Crystal  Theory  Interface dipole [eV]
Mo5Si3(101)/InGaSb2(100) [zincblende (110)] interface  ML-r2SCAN+rVV10  0.11